| crystal | space group | method | permittivity at 633 nm (ε1) |
|---|---|---|---|
| lithium scandium uranium sulfide (Li2ScUS4) | P2/m, no. 10 | ML-DFT-r2SCAN | 5 |
| BeCaAu intermetallic | Pnma, no. 62 | ML-DFT-r2SCAN | -7 |
| Y2Hf3BPd12Au | Imm2, no. 44 | ML-DFT-r2SCAN | 6 |
| barium ruthenium nickel nitride (BaRu2Ni2N) | P4/mmm, no. 123 | ML-DFT-r2SCAN | -2 |
| rhodium platinum silicide (RhPt2Si6) | Immm, no. 71 | ML-DFT-r2SCAN | 0 |
| lanthanum nickel indium antimonide (La2NiInSb2) | Ibam, no. 72 | ML-DFT-r2SCAN | 5 |
| Ce8Nb3Fe2Se4S4 | P-3, no. 147 | ML-DFT-r2SCAN | 3 |
| Y3CoSn3 intermetallic | C2/m, no. 12 | ML-DFT-r2SCAN | 6 |
| Y8Sc5Co5Cu5Si8 | F-43m | ML-DFT-r2SCAN | 3 |
| IrZnIn2 | P63/mmc | ML-DFT-r2SCAN | 8 |
| CaAlInPd4Au2 | F-43m, no. 216 | ML-DFT-r2SCAN | -7 |
| lithium palladium selenide (LiPdSe4) | P2/m, no. 10 | ML-DFT-r2SCAN | 2 |
| ruthenium copper phosphide (RuCuP) | Pmn21, no. 31 | ML-DFT-r2SCAN | 5 |
| Cu9Al2Bi intermetallic | P4/mmm, no. 123 | ML-DFT-r2SCAN | -13 |
| barium titanium tin nitride (Ba9Ti27Sn12N8) | P-3m1, no. 164 | ML-r2SCAN+rVV10 | 4 |
| Zr3FeZn2 intermetallic | P4/mmm, no. 123 | ML-DFT-r2SCAN | 4 |